Neural-network predictions for possibly hypothetical materials (not first-principles results):

cubic MgBi₂S₄ (Fd3̄m) was studied in ML-r2SCAN+rVV10, where its predicted bandgap equals 1.84 eV.
trigonal Sc₃TeSe₂ (P3̄m1) was studied in ML-r2SCAN+rVV10, where its predicted bandgap equals 0.00 eV.